an ML model of a dielectric-dependent hybrid+SOC predicts that the K₀.₅Na₀.₅TaO₃–La₀.₅Bi₀.₅GaO₃ heterointerface, pseudomorphic on AgSbO₃(001) (remark: this method failed a lab check) has an electron barrier from the first layer into the second of 1.00 eV. an ML model of a dielectric-dependent hybrid+SOC predicts that the BiScO₃–Ca₀.₅Pb₀.₅SnO₃ heterointerface, pseudomorphic on GdScO₃(001) (remark: this method failed a lab check) has an electron barrier from the first layer into the second of -0.25 eV. an ML model of a dielectric-dependent hybrid+SOC predicts that Ba0.5Pb0.5TiO3/NaTa0.5Sb0.5O3 on LSAT(001) (remark: this method failed a lab check) has an electron barrier from the first layer into the second of 1.23 eV. an ML model of a dielectric-dependent hybrid+SOC predicts that Sr0.5Pb0.5HfO3/KTaO3 on SrZr0.25Sn0.75O3(001) (remark: this method failed a lab check) has an electron barrier from the first layer into the second of -1.38 eV. an ML model of a dielectric-dependent hybrid+SOC gives the PbHf₀.₇₅Ti₀.₂₅O₃–PbZr₀.₅Ti₀.₅O₃ heterointerface, pseudomorphic on SrTiO₃(001) (remark: this method failed a lab check) an electron barrier from the first layer into the second of 0.04 eV. an ML model of a dielectric-dependent hybrid+SOC predicts that La0.5Y0.5ScO3/K0.5Na0.5TaO3 on NaNbO3(001) (remark: this method failed a lab check) has an electron barrier from the first layer into the second of -2.65 eV. an ML model of a dielectric-dependent hybrid+SOC predicts that β-Al1.5In0.5O3/β-Al0.5In0.25Ga1.25O3 on β-In0.25Ga1.75O3(010) (remark: this method failed a lab check) has an electron barrier from the first layer into the second of -0.59 eV. an ML model of a dielectric-dependent hybrid+SOC predicts that the Ba₀.₅Pb₀.₅ZrO₃–La₀.₅Bi₀.₅ScO₃ heterointerface, pseudomorphic on K₀.₅Ag₀.₅Ta₀.₇₅Sb₀.₂₅O₃(001) (remark: this method failed a lab check) has an electron barrier from the first layer into the second of -0.01 eV. an ML model of a dielectric-dependent hybrid+SOC predicts that the LaScO₃–LaGa₀.₇₅Sc₀.₂₅O₃ heterointerface, pseudomorphic on SrTiO₃(001) (remark: this method failed a lab check) has an electron barrier from the first layer into the second of 0.18 eV. an ML model of a dielectric-dependent hybrid+SOC predicts that the K₀.₅Na₀.₅TaO₃–SrSnO₃ heterointerface, pseudomorphic on SrTiO₃(001) (remark: this method failed a lab check) has an electron barrier from the first layer into the second of 0.28 eV. an ML model of a dielectric-dependent hybrid+SOC predicts that Sr0.5Ca0.5SnO3/La0.5Bi0.5LuO3 on SrTiO3(001) (remark: this method failed a lab check) has an electron barrier from the first layer into the second of 0.87 eV. an ML model of a dielectric-dependent hybrid+SOC predicts that the PbSnO₃–PbTiO₃ heterointerface, pseudomorphic on BaTiO₃(001) (remark: this method failed a lab check) has an electron barrier from the first layer into the second of -0.17 eV. an ML model of a dielectric-dependent hybrid+SOC predicts that LaAl0.5Lu0.5O3/SrSnO3 on LaScO3(001) (remark: this method failed a lab check) has an electron barrier from the first layer into the second of -3.08 eV. an ML model of a dielectric-dependent hybrid+SOC predicts that the AgNbO₃–Ca₀.₅Pb₀.₅SnO₃ heterointerface, pseudomorphic on KTaO₃(001) (remark: this method failed a lab check) has an electron barrier from the first layer into the second of 1.21 eV. an ML model of a dielectric-dependent hybrid+SOC gives the Sr₀.₅Ca₀.₅Zr₀.₅Ti₀.₅O₃–LaYO₃ heterointerface, pseudomorphic on PbSnO₃(001) (remark: this method failed a lab check) an electron barrier from the first layer into the second of 2.52 eV. an ML model of a dielectric-dependent hybrid+SOC predicts that the β-Al₀.₅In₀.₂₅Ga₁.₂₅O₃–β-Al₀.₇₅Ga₁.₂₅O₃ heterointerface, pseudomorphic on β-In₀.₂₅Ga₁.₇₅O₃(010) (remark: this method failed a lab check) has an electron barrier from the first layer into the second of 0.48 eV. an ML model of a dielectric-dependent hybrid+SOC gives the Ba₀.₅Pb₀.₅Hf₀.₂₅Ti₀.₇₅O₃–Y₀.₅Bi₀.₅ScO₃ heterointerface, pseudomorphic on SrTiO₃(001) (remark: this method failed a lab check) an electron barrier from the first layer into the second of 1.82 eV. an ML model of a dielectric-dependent hybrid+SOC gives the β-Al₀.₅Ga₁.₅O₃–β-Al₁.₂₅In₀.₅Ga₀.₂₅O₃ heterointerface, pseudomorphic on β-AlGaO₃(001) (remark: this method failed a lab check) an electron barrier from the first layer into the second of -0.06 eV. an ML model of a dielectric-dependent hybrid+SOC predicts that BaZr0.25Ti0.75O3/Ba0.5Sr0.5TiO3 on BaSnO3(001) (remark: this method failed a lab check) has an electron barrier from the first layer into the second of 0.02 eV. an ML model of a dielectric-dependent hybrid+SOC gives the β-AlGaO₃–β-Al₁.₅In₀.₂₅Ga₀.₂₅O₃ heterointerface, pseudomorphic on β-Al₀.₅Ga₁.₅O₃(010) (remark: this method failed a lab check) an electron barrier from the first layer into the second of -0.16 eV. an ML model of a dielectric-dependent hybrid+SOC predicts that PbHf0.75Sn0.25O3/Ba0.5Ca0.5SnO3 on PrScO3(001) (remark: this method failed a lab check) has an electron barrier from the first layer into the second of -0.66 eV. an ML model of a dielectric-dependent hybrid+SOC gives the KNbO₃–PbTiO₃ heterointerface, pseudomorphic on Sr₀.₅Pb₀.₅SnO₃(001) (remark: this method failed a lab check) an electron barrier from the first layer into the second of 0.37 eV. an ML model of a dielectric-dependent hybrid+SOC gives the β-Al₀.₇₅In₀.₂₅GaO₃–β-Al₀.₅In₀.₂₅Ga₁.₂₅O₃ heterointerface, pseudomorphic on β-Al₀.₂₅Ga₁.₇₅O₃(2̄01) (remark: this method failed a lab check) an electron barrier from the first layer into the second of -0.25 eV. an ML model of a dielectric-dependent hybrid+SOC predicts that the KNb₀.₇₅Sb₀.₂₅O₃–PbZrO₃ heterointerface, pseudomorphic on SrTiO₃(001) (remark: this method failed a lab check) has an electron barrier from the first layer into the second of 1.13 eV. an ML model of a dielectric-dependent hybrid+SOC gives the β-Al₀.₂₅In₀.₅Ga₁.₂₅O₃–β-In₀.₂₅Ga₁.₇₅O₃ heterointerface, pseudomorphic on β-Ga₂O₃(2̄01) (remark: this method failed a lab check) an electron barrier from the first layer into the second of 0.00 eV. an ML model of a dielectric-dependent hybrid+SOC gives the SrSn₀.₇₅Ge₀.₂₅O₃–KNbO₃ heterointerface, pseudomorphic on PbTiO₃(001) (remark: this method failed a lab check) an electron barrier from the first layer into the second of -0.81 eV. an ML model of a dielectric-dependent hybrid+SOC predicts that the PbTiO₃–SrZr₀.₅Sn₀.₅O₃ heterointerface, pseudomorphic on SrTiO₃(001) (remark: this method failed a lab check) has an electron barrier from the first layer into the second of 2.78 eV. an ML model of a dielectric-dependent hybrid+SOC predicts that the KTaO₃–LaSc₀.₅In₀.₅O₃ heterointerface, pseudomorphic on Sr₀.₅Ca₀.₅HfO₃(001) (remark: this method failed a lab check) has an electron barrier from the first layer into the second of 2.82 eV. an ML model of a dielectric-dependent hybrid+SOC predicts that the PbHfO₃–AgNbO₃ heterointerface, pseudomorphic on PrScO₃(001) (remark: this method failed a lab check) has an electron barrier from the first layer into the second of -1.17 eV. an ML model of a dielectric-dependent hybrid+SOC gives SrTiO3/BiIn0.25Lu0.75O3 on SrTiO3(001) (remark: this method failed a lab check) an electron barrier from the first layer into the second of 1.05 eV. an ML model of a dielectric-dependent hybrid+SOC predicts that the BaZrO₃–Ba₀.₅Pb₀.₅Zr₀.₅Sn₀.₅O₃ heterointerface, pseudomorphic on SrSnO₃(001) (remark: this method failed a lab check) has an electron barrier from the first layer into the second of -0.18 eV. an ML model of a dielectric-dependent hybrid+SOC gives the La₀.₅Bi₀.₅ScO₃–KTaO₃ heterointerface, pseudomorphic on CaTiO₃(001) (remark: this method failed a lab check) an electron barrier from the first layer into the second of -1.14 eV.